CaAu4Sc (No. 49)
functional: ML-DFT-r2SCAN
Poisson ratio: 0.37

Ta2YGa3 (No. 194)
functional: ML-DFT-r2SCAN
Poisson ratio: 0.24

Ti3Ga (No. 194)
functional: ML-DFT-r2SCAN
Poisson ratio: 0.29

BaZn2N2 (I41/amd)
functional: ML-DFT-r2SCAN
Poisson ratio: 0.34